Estimates, from a fitted model

compound | ML-estimated band gap [eV]
Sr0.3Ba0.7ZnSO [Cmcm] = 3.73
Dy2CsAg3Se5 = 1.76
BiAsYO4Br = 2.35
Ca5Y8Zn4O21 = 4.92
TlCeO3 = 2.48
GeSbTe3 = 0.43
NdB(SbO4)2 = 3.49
Zn0.64CrFeCu0.36O4 = 1.72
In0.76Ga0.24As = 0.55
Zn0.6Mn2.4O4 = 2.00
Ru0.9W0.1S1.96 = 1.42
Al1.9Bi0.1O3 = 6.14
Tl9Ce0.9La0.1Te6 = 0.49
V2P0.3Ge0.7O5 = 1.32
SnHgS2 [Pmc21] = 1.47
Zn2GeSe0.05S3.95 = 3.08
ZnAg2GeTe4 = 0.80
Li2Y6SiHgS13 = 2.72
CaNd0.02La1.98Ti3O10 [Pnnm] = 3.40
Ba0.9Zn0.1Fe2S2.76Se0.2 = 0.36
BP0.4Nb0.6O4 [Ibam] = 4.24
AgNaSnF6 = 4.65
Hg0.92Mg0.08Te = 0.21
SiGa0.05Sn0.95 = 0.85